Estimates, from a fitted model

Each compound, then its ML-estimated electrical resistivity [μΩ-cm]
Sm$_2$Ru 91
Mg0.08Zr0.92H1.96 42.9
KCr$_2$As$_2$ 146
Rh3Sn 41.6
Er$_2$Be$_{13}$ 22.8
YbMg$_2$C 42.9
YSiNi$_3$ 67
Ca$_2$Sc$_9$Ir$_3$ (Cmcm, no. 63) 74
CePtIn3.01Zn0.99 36.2
LiGaPd2 8.8
SnTe2 128
Nb$_{0.25}$W$_{0.75}$ 6.1
Ti$_{0.97}$Zr$_{0.03}$N 20.5
Na1.71Cs0.09Mo6Se6 (P63/m) 106
Al0.7Si0.3Rh 18.7
Sn$_2$Mo 105
TeMnGe 126
GdGePt$_3$ 110
Lu$_2$TlPt$_2$ 35.7
YRh2Sn 27.4
AuSb$_2$Tb 43.5
Te4Ni2S 61
As$_3$Sb$_2$ 75
Fe$_4$As$_3$ 493
LiCa 8.4
Co$_3$O 78
KCr$_2$Se$_2$ (I4/mmm, no. 139) 184
GdRh9Si4 102
ErPt2P2 52
Y$_4$Sb$_{2.6}$As$_{0.4}$ 179
Fe$_3$Sr 102
LuNi$_2$Si 65